Co52Fe11Y28Si9 amorphous alloy by ML-DFT-r2SCAN (remark: a learned potential made the glass) → energy of formation -0.1 eV atom⁻¹
amorphous Si40Al38Hf22 oxynitride with 50% N by ML-r²SCAN+rVV10 (remark: a learned potential made the glass) → energy of formation -2.2 eV atom⁻¹
Hf amorphous alloy (2.771 g/cm3) by ML-r²SCAN+rVV10 (remark: a learned potential made the glass) → energy of formation 0.2 eV atom⁻¹
amorphous Hf47Nb42Zr11 oxide by ML-r²SCAN+rVV10 (remark: a learned potential made the glass) → energy of formation -3.3 eV atom⁻¹
amorphous Ti39Se49Te12 by ML-r²SCAN+rVV10 (remark: a learned potential made the glass) → energy of formation -1.0 eV atom⁻¹
W52Co33Zr15 amorphous alloy by ML-DFT-r2SCAN (remark: a learned potential made the glass) → energy of formation 0.3 eV atom⁻¹
Sn41Ge28Ta31 amorphous alloy by ML-r²SCAN+rVV10 (remark: a learned potential made the glass) → energy of formation 0.2 eV atom⁻¹
amorphous Bi12As17Te71 by ML-r²SCAN+rVV10 (remark: a learned potential made the glass) → energy of formation 0.1 eV atom⁻¹
a-Si0.77Hf0.23O1.797N0.135 by ML-r²SCAN+rVV10 (remark: a learned potential made the glass) → energy of formation -2.9 eV atom⁻¹
a-Sn30Ge15Se55 by ML-r²SCAN+rVV10 (remark: a learned potential made the glass) → energy of formation -0.2 eV atom⁻¹
amorphous 86.3SnO2–9.3In2O3–4.4SiO2 (mol%) by ML-r²SCAN+rVV10 (remark: a learned potential made the glass) → energy of formation -1.8 eV atom⁻¹
amorphous La68Hf32 oxynitride with 50% N by ML-r²SCAN+rVV10 (remark: a learned potential made the glass) → energy of formation -2.6 eV atom⁻¹
amorphous Zr40Hf37Si23 oxynitride with 6% N by ML-r²SCAN+rVV10 (remark: a learned potential made the glass) → energy of formation -3.4 eV atom⁻¹
a-Ge21Se48Te31 by ML-r²SCAN+rVV10 (remark: a learned potential made the glass) → energy of formation -0.1 eV atom⁻¹
amorphous Sb41Te37Se22 by ML-r²SCAN+rVV10 (remark: a learned potential made the glass) → energy of formation -0.1 eV atom⁻¹
amorphous Sb58Se40S2 by ML-r²SCAN+rVV10 (remark: a learned potential made the glass) → energy of formation -0.1 eV atom⁻¹
amorphous 34.2Y2O3–65.8SrO (mol%) by ML-r²SCAN+rVV10 (remark: a learned potential made the glass) → energy of formation -3.4 eV atom⁻¹
amorphous 52HfO2–25BaO–23WO3 (mol%) by ML-r²SCAN+rVV10 (remark: a learned potential made the glass) → energy of formation -3.3 eV atom⁻¹
amorphous 48.1Na2O–31.1HfO2–20.7TiO2 (mol%) by ML-r²SCAN+rVV10 (remark: a learned potential made the glass) → energy of formation -2.7 eV atom⁻¹
amorphous 57.5SnO2–25In2O3–17.5GeO2 (mol%) by ML-r²SCAN+rVV10 (remark: a learned potential made the glass) → energy of formation -1.8 eV atom⁻¹
amorphous 57.5Al2O3–42.5ZrO2 (mol%) by ML-r²SCAN+rVV10 (remark: a learned potential made the glass) → energy of formation -3.4 eV atom⁻¹
a-Ge30Ga54S16 by ML-r²SCAN+rVV10 (remark: a learned potential made the glass) → energy of formation -0.1 eV atom⁻¹
amorphous 68.4TiO2–22.4Bi2O3–9.2La2O3 (mol%) by ML-r²SCAN+rVV10 (remark: a learned potential made the glass) → energy of formation -2.8 eV atom⁻¹
amorphous 24.8Al2O3–20.7Nb2O5–19.8Ta2O5–34.7HfO2 (mol%) by ML-r²SCAN+rVV10 (remark: a learned potential made the glass) → energy of formation -3.2 eV atom⁻¹
amorphous 85.1TiO2–14.9B2O3 (mol%) by ML-r²SCAN+rVV10 (remark: a learned potential made the glass) → energy of formation -3.1 eV atom⁻¹
Fe64Ta17P14Nb5 amorphous alloy by ML-DFT-r2SCAN (remark: a learned potential made the glass) → energy of formation -0.1 eV atom⁻¹
amorphous Sb61Ga13Si5S21 by ML-r²SCAN+rVV10 (remark: a learned potential made the glass) → energy of formation -0.1 eV atom⁻¹
amorphous Al37Si24Sr22Zr17 oxide by ML-r²SCAN+rVV10 (remark: a learned potential made the glass) → energy of formation -3.3 eV atom⁻¹
a-B58Si33H9 (2.212 g/cm3) by ML-r²SCAN+rVV10 (remark: a learned potential made the glass) → energy of formation 0.2 eV atom⁻¹
Co72B20Si8 amorphous alloy by ML-DFT-r2SCAN (remark: a learned potential made the glass) → energy of formation 0.0 eV atom⁻¹
amorphous 43.8B2O3–21.5Y2O3–19.8BaO–14.9TiO2 (mol%) by ML-r²SCAN+rVV10 (remark: a learned potential made the glass) → energy of formation -3.1 eV atom⁻¹
Bi53B37Zr10 amorphous alloy (2.285 g/cm3) by ML-r²SCAN+rVV10 (remark: a learned potential made the glass) → energy of formation 0.1 eV atom⁻¹